Estimated by a model fitted to DFT

At the ML-predicted r²SCAN+rVV10 level, AlB2-type YSi2(10-10) covered by Hf5Ge3(0001) shows a W_sep of 2.93 J/m².
At the ML-predicted r²SCAN+rVV10 level, I4/mmm La2BiO2(103) on P4/mmm MnIr(101) shows a W_sep of 1.82 J/m².
At the ML-predicted r²SCAN+rVV10 level, BiO2(111) covered by Zr3AlN(021) (remark: this method failed a lab check: work of separation) shows a W_sep of 7.86 J/m².
According to ML-predicted r²SCAN+rVV10, I4/mcm Zr2Ni(211) on Cmcm YSi(010) has a W_sep of 2.41 J/m².
According to ML-predicted r²SCAN+rVV10, Pnma SnSe(100) on P-4m2 CdZnTe2(112) [zincblende (110)] has a W_sep of 0.27 J/m².
According to ML-predicted r²SCAN+rVV10, Cu2S(101) covered by MoC(10-10) (remark: this method failed a lab check: work of separation) has a W_sep of 2.1 J/m².
According to ML-predicted r²SCAN+rVV10, Fd-3m YNi2(111) on P63/mmc Ti2AlN(0001) has a W_sep of 3.57 J/m².
At the ML-predicted r²SCAN+rVV10 level, HoTl(110) covered by Pt(100) shows a W_sep of 4.59 J/m².
At the ML-predicted r²SCAN+rVV10 level, Cu2GeTe3(010) covered by Sr3SnO(100) shows a W_sep of 1.64 J/m².
At the ML-predicted r²SCAN+rVV10 level, Al(110) covered by RuB2(110) shows a W_sep of 2.79 J/m².
According to ML-predicted r²SCAN+rVV10, LuPd(110) covered by Li(100) has a W_sep of 1.41 J/m².
According to ML-predicted r²SCAN+rVV10, Pm-3m TaIr3(100) on R-3c LaCuO3(01-12) has a W_sep of 5.94 J/m².